Estimates, from a fitted model

For each compound: ML-estimated Young's modulus [gigapascals]; ML-estimated volume modulus [GPa]
CeSbH3O6 84 57
intermetallic Ni<sub>0.32</sub>Au<sub>0.68</sub> 121 170
intermetallic Ta<sub>0.33</sub>Al<sub>0.335</sub>Cr<sub>0.0603</sub>Fe<sub>0.2747</sub> (space group P6<sub>3</sub>/mmc) 248 190
intermetallic NbOs 256 270
Rb2SmAg3S4 (space group Pnma) 48.0 40
intermetallic Nb<sub>1.79</sub>Co<sub>1.21</sub> 217 210
intermetallic Sm<sub>0.96</sub>Ce<sub>0.04</sub> 48.1 37
tantalum nickel germanide (Ta<sub>6</sub>Ni<sub>16</sub>Ge<sub>7</sub>) 198 200
Mn<sub>0.2</sub>Fe<sub>1.8</sub>C<sub>0.159</sub>N<sub>0.721</sub> 212 190
neodymium niobium germanide (NdNbGe<sub>3</sub>) (space group P6<sub>3</sub>/mmc) 166 110
ZnBiSeO 70 68
holmium tin titanium oxide (Ho<sub>2</sub>Sn<sub>1.9</sub>Ti<sub>0.1</sub>O<sub>7</sub>) (space group Fd-3m) 244 200
scandium iron germanide (Sc<sub>2</sub>FeGe) 133 100
Ta0.52Ti0.48S2 72 50
intermetallic Ir<sub>0.7</sub>Ag<sub>0.3</sub> 297 240
Ho<sub>2</sub>O<sub>7</sub>Se<sub>2</sub> 104 90
CaZnSi 99 60
intermetallic Nb<sub>11.81</sub>Co<sub>1.19</sub> 137 190
titanium cobalt zinc oxide (TiCo<sub>0.8</sub>Zn<sub>0.2</sub>O<sub>3</sub>) 202 190
ZrTa4CN4 445 320
Ti0.58Zr0.42B2 551 240
titanium zirconium oxide (Ti<sub>0.75</sub>Zr<sub>0.25</sub>O<sub>2</sub>) 217 180
hafnium titanium tungsten carbide (HfTiWC<sub>3</sub>) 480 280
intermetallic Ga<sub>0.04</sub>Pb<sub>0.96</sub> 26.4 41